# Surrogate-model predictions for real and hypothetical materials

formula; space group; system; functional; remark; result
4H-SiC (000-1) contacted by V3Rh; -; -; ML-DFT (r2SCAN); -; interface energy 1.74 J/m²
Rh solute in Cu at 650 K; -; -; ML-DFT (r2SCAN); -; free energy of segregation to grain boundaries -0.13 eV
amorphous Si25.4Al5.7Sr4.7O64.2; -; -; an ML model of a learned potential; -; density 2.59 g/cm³
orthorhombic Ba3BAsS7; Pnma; (102) surface plane, from the bulk band edges; ML-hybrid DFT (HSE06); -; ionization energy 5.52 eV
amorphous Si23.1Ca16.1O57.8N3; -; -; ML-r2SCAN with HSE06's shift; "a learned potential made the glass; this method failed a lab check"; predicted Tauc gap 6.09 eV
amorphous Si65Mg27Y8 oxynitride with 30% N; -; -; ML-r2SCAN with HSE06's shift; "a learned potential made the glass; this method failed a lab check"; predicted Tauc gap 5.24 eV
rhombohedral CuCdS2; R3m; (11-20) surface plane; ML-DFT (r2SCAN); -; surface energy 0.42 J/m²
rhombohedral Cd2Pd3O8; R-3m; (01-12) surface plane; ML-DFT (r2SCAN); -; surface energy 1.36 J/m²
rhombohedral TmGaNiGe; R-3m; -; ML-r2SCAN+rVV10; -; shear modulus 56 GPa
tetragonal NaLa4GaS8; I-4; -; ML-hybrid DFT (HSE06); -; electronic permittivity 6.21
trigonal TiMn4Fe8Ge3O24; P3221; -; ML-r2SCAN+U; -; bulk modulus 156 GPa
amorphous Si29.8Ti6.3Ca3.1O31.6N29.2; -; -; ML-r2SCAN+rVV10; a learned potential made the glass; formation energy -2.10 eV/atom
monoclinic GaMoSi; P21/m; neutral V_Ga defect, Ga-rich regime; ML-DFT (r2SCAN); -; formation energy 1.56 eV
Al2O3 covered by largely disordered RuMo, with 7 O/nm² at the interface; -; -; ML-DFT (r2SCAN); "a learned potential made the glass; this method failed a lab check"; effective work function 5.23 eV
amorphous W45Al25Ti30; -; -; ML-DFT (r2SCAN); a learned potential made the glass; density 10.54 g/cm³
P63mc ZnO(10-10) on P63/mmc Zr(0001), fit 4; -; -; ML-r2SCAN+rVV10; this method failed a lab check; work of separation 3.41 J/m²
trigonal NdBeB2ON3; P31c; -; ML-DFT (r2SCAN); without LO-TO splitting; highest zone-center phonon 1217 cm⁻¹
orthorhombic Al2Zn2In; Pca21; -; ML-DFT (r2SCAN); -; shear modulus 23.3 GPa
Ge (111) contacted by BaGe6; -; -; ML-r2SCAN with HSE06 band edges; this method failed a lab check; electron barrier 0.65 eV
tetragonal Ba2CaY2Ni3P4Pt3; P-4m2; -; ML-DFT (r2SCAN); -; plasma frequency 3.07 eV
interface of Ba0.5Ca0.5Sn0.75Ti0.25O3 with AgNbO3 on a (001) Ba0.5Ca0.5Sn0.75Ti0.25O3 substrate; -; -; an ML model of a dielectric-dependent hybrid + SOC; this method failed a lab check; electron barrier from the first layer into the second -1.53 eV
amorphous Fe71Zr24P5 oxide; -; -; ML-DFT (r2SCAN); a learned potential made the glass; static dielectric constant 16.6
amorphous Al36Si32Sc23Ta9 oxide; -; -; ML-DFT (r2SCAN); a learned potential made the glass; formation energy -3.16 eV/atom
amorphous Zr32Si1.3O66.7; -; -; ML-r2SCAN with HSE06's shift; "a learned potential made the glass; this method failed a lab check"; predicted Tauc gap 5.08 eV